The (001) surface of AlVO4 (aluminium orthovanadate) in Cmcm, orthorhombic (from the bulk band edges) was studied in ML-r2SCAN, where its E_vac − E_VBM equals 7.39 eV.
Within ML-r²SCAN+rVV10, melt-quenched amorphous 50.5Al2O3–19.8La2O3–9.9Y2O3–19.8HfO2 (mol%) (remark: a learned potential made the glass) is found to have an energy of formation of -3.50 eV per atom.
The (11-1) surface of Ag21Pd56Au3 in Pm was studied in ML-r2SCAN, where its surface formation energy equals 1.39 J/m^2.
Li2Cs2SiTe4 in C2/m, monoclinic was studied in ML-r²SCAN+rVV10, where its conduction-band effective mass equals 0.59 mₑ.
the β-Al0.75In0.5Ga0.75O3–β-AlxIn1−xGaO3 (x = 0.75) heterointerface (substrate: β-Ga2O3(010)) was studied in an ML model of a dielectric-dependent hybrid + spin-orbit coupling (remark: this method failed a lab check), where its valence-band edge of β-Al0.75In0.5Ga0.75O3 above that of β-Al0.75In0.25GaO3 equals 0.03 eV.
Cs3Rb3Ga2H12 in P-1 was studied in ML-r2SCAN (remark: without LO-TO splitting), where its top zone-centre optical mode equals 1652 cm^-1.
Co on Mg's site in CuMgVO4 in Cmcm (in the growth that favours it most) was studied in ML-r²SCAN with HSE06 band edges (remark: further charges may be stable), where its midgap formation energy equals 0.25 eV.
melt-quenched amorphous Ge19Sb14S42Te25 was studied in ML-r²SCAN+rVV10 (remark: a learned potential made the glass), where its material density equals 4.16 g/cm³.